Rough figures, taken from calculations and perturbed at random

- InGaZnO₄ (space group P2/m, #10), v_Zn-v_Zn, long-range-ordered alloy: approximate HSE06 (remark: v_Zn–v_Zn(0) can rearrange into a lower defect; v_Zn–v_Zn can rearrange into a lower defect; the host may rearrange around v_Zn(0)) binding energy (positive if they attract) (between neutral defects) 2 eV
- monoclinic HfO₂, F_O-Si_Hf: approximate HSE06 (remark: some electrons of Si_Hf(-2) may be the host's own) binding energy (positive if they attract) (F_O(+1) + Si_Hf(-2) → F_O–Si_Hf(-1)) 0.69 eV
- wurtzite AlN, Li_Al-v_N: approximate HSE06 binding energy (positive if they attract) (Fermi level at the valence band's top) 1.51 eV
- wurtzite ZnO (space group P6₃mc, #186), diffusion of Zn-site Na via Zn vacancies, -3 charge state: approximate HSE06 (remark: The guest and the vacancy have formal charges of one sign, so they may repel, and be kept together only by the definition) migration barrier (within the (0 0 1) plane) 1.19 eV
- baddeleyite (ZrO₂), F_O-Hᵢ: approximate HSE06 binding energy (positive if they attract) (Fermi level at the host's own trapped hole's level) -0.04 eV
- wurtzite GaN (space group P6₃mc, #186), C_N-Mg_Ga: approximate HSE06 binding energy (positive if they attract) (C_N(0) + Mg_Ga(-1) → C_N–Mg_Ga(-1)) 0.78 eV
- bixbyite Sc₂O₃, N_O-N_O: approximate HSE06 transition level above valence band (+1/-2) 3.48 eV
- rutile SnO2 (space group P42/mnm), N on O's site next to Zn on Sn's site: approximate HSE06 (remark: N_O–Zn_Sn(+5) may not be converged) transition level below conduction band (+5/+3) 3.02 eV
- h-BN (space group P63/mmc), Be on B's site next to Si on B's site: approximate HSE06 transition level below conduction band (+1/0) 5.41 eV
- α-quartz GeO2 (space group P3121), F on O's site next to a vacancy of Ge: approximate HSE06 (remark: a lower state of F_O–v_Ge(+2) may be missing; F_O–v_Ge can rearrange into a lower defect; v_Ge can rearrange into a lower defect) binding energy (positive if they attract) (F_O(+1) + v_Ge(0) + h⁺ → F_O–v_Ge(+2)) 4.05 eV
- β-Si₃N₄, Si_N: approximate HSE06 transition level above valence band (+1/-1) 3.39 eV